A (001)-oriented surface of BAsO4 in I41/a (from the bulk band edges) was studied in ML-r²SCAN, where its VBM depth below vacuum equals 9.33 eV.

A (101)-oriented surface of C7H5O2Cl in P21 (from the bulk band edges) was studied in ML-HSE06, where its VBM depth below vacuum equals 6.66 eV.

A (011)-oriented surface of Zn3(HTaO4)(SeO3)2·H2O in P-1 (from the bulk band edges) was studied in ML-HSE06, where its VBM depth below vacuum equals 7.93 eV.

The (13-1) surface of BaTa2O6 in C2/m (from the bulk band edges) was studied in ML-HSE06, where its VBM depth below vacuum equals 7.90 eV.